Neither calculated nor measured, every value below is a machine-learned model's estimate of what the named method would find. Some random noise has been added.

In the case of interstitial Mn next to interstitial Ni in β-Ga2O3 (C2/m), the binding energy Eb for neutral defects (positive if bound) from ML-HSE06 is 1.1 eV.
[ML-r²SCAN+rVV10] The film-substrate work of separation (including relaxation, with the impurity remaining on the surface where it is more stable) for quartz-type SiO2 (0001) coated with Ag (001), with 7.8e14 B atoms per square centimetre at the boundary (remark: this method failed a lab check: a work of adhesion's change between two substrates) is about 0.5 J/m².
Note that the ML-r²SCAN+rVV10 impurity-modified work of separation for the Ni (111)/corundum-type Ga2O3 (0001) junction incorporating 1/2 ML of F (remark: this method failed a lab check: a work of adhesion's change between two substrates) is 0.8 J/m².
Question: For an extra Ni atom between lattice sites at the interface that Si (001) forms with Ni3Ge (Cu3Au type) (remark: an idealized interface), what is the interface segregation energy (lowest-energy interface site minus semiconductor bulk site) in ML-r2SCAN? Answer: -1.38 eV.
